Neural-network predictions.

When amorphous Si57La27Sr11Ti5 oxide is calculated with an ML model of a learned potential, the dens. is 3.78 g/cm3. We ran an ML model of a learned potential on amorphous Ge20Sb6Ti7Se67 and found that its dens. is 4.17 g/cm3. When amorphous Ga29As20Se51 is calculated with an ML model of a learned potential, the dens. is 4.52 g/cm3. We ran an ML model of a learned potential on non-crystalline 35.3Y₂O₃–52.9SiO₂–11.8Ta₂O₅ (mol%) and found that its dens. is 4.77 g/cm3. We ran an ML model of a learned potential on non-crystalline Si₀.₉₁La₀.₀₅Y₀.₀₄O₁.₆₄₉N₀.₂₀₄ and found that its dens. is 2.64 g/cm3. We ran an ML model of a learned potential on amorphous Ge35Si29Ga3Te33 and found that its dens. is 4.64 g/cm3. When amorphous Si27Te62S11 is calculated with an ML model of a learned potential, the dens. is 4.11 g/cm3. We ran an ML model of a learned potential on non-crystalline Si₀.₅La₀.₄₅Ta₀.₀₅O₁.₄₄₇N₀.₂₃₆ and found that its dens. is 4.80 g/cm3. We ran an ML model of a learned potential on non-crystalline 39.2La₂O₃–20.8Ta₂O₅–40SiO₂ (mol%) and found that its dens. is 5.90 g/cm3. When non-crystalline 57.9SiO₂–20MgO–16.8SrO–5.3Ta₂O₅ (mol%) is calculated with an ML model of a learned potential, the dens. is 3.44 g/cm3. When amorphous Ge13Ga13Se56Te18 is calculated with an ML model of a learned potential, the dens. is 4.57 g/cm3. When non-crystalline Si₄₀Ge₂₀S₄₀ is calculated with an ML model of a learned potential, the dens. is 2.70 g/cm3. We ran an ML model of a learned potential on non-crystalline Si₁₇Sb₁₇Ge₉Se₂₈S₂₉ and found that its dens. is 3.45 g/cm3. When non-crystalline 86.8GeO₂-5.8Al₂O₃-7.4TiO₂ (mol%) is calculated with an ML model of a learned potential, the dens. is 3.15 g/cm3. When amorphous Si59Y35La6 oxide is calculated with an ML model of a learned potential, the dens. is 3.60 g/cm3. We ran an ML model of a learned potential on amorphous Si78Sr22 oxide and found that its dens. is 2.74 g/cm3.